According to ML-r2SCAN, Ga4Cu2Au2Se3S5 (P-1) has an electron band mass of 0.229 m_0.
At the ML-r²SCAN+rVV10 with HSE06 band edges level, Os (0001)/rock salt-type KCl (001) shows a Schottky barrier height for electrons of 3.30 eV.
According to ML-HSE06 + SOC, GaAs0.75Sb0.25/GaAs on In0.375Al0.625As(001) (remark: this method failed a lab check) has a VBO (first layer − the second layer) of 0.15 eV.
According to ML-r2SCAN, Al and Ge on each other's sites in Al6Ge5 (R-3c) (charge: 0) has a close anti-site pair energy of 1.13 eV.
At the ML-r2SCAN level, amorphous Si19.3Zr14O66.7 (remark: a learned potential made the glass) shows a static dielectric constant of 8.9.
At the ML-r2SCAN level, the (010) nickel selenate surface (P2/c) shows an ionisation energy of 7.45 eV.
According to ML-r2SCAN, Nb3Si2 (P4/mbm) (remark: without LO-TO splitting) has a highest phonon wavenumber at q = 0 (without LO–TO splitting) of 466 1/cm.
According to ML-PBEsol, the (0001) Pu3Ta2Ir3O surface (P63/mcm) has a surface energy γ of 1.79 J m-2.
At the ML-r2SCAN level, Re2SnGeAs2 (P-62m) shows a G-modulus of 76 GPa.
According to ML-r2SCAN, the (131) surface of Be2Al2O5 (C2221) has an ionisation energy of 6.78 eV.
According to ML-r2SCAN, YMgCu4 (F-43m) has an ωp of 4.84 eV.
According to ML-r²SCAN+rVV10 with HSE06 band edges, the orthorhombic YFeO3 (100)/cubic CdTe (110) interface has a VBO (film − the substrate) of -1.86 eV.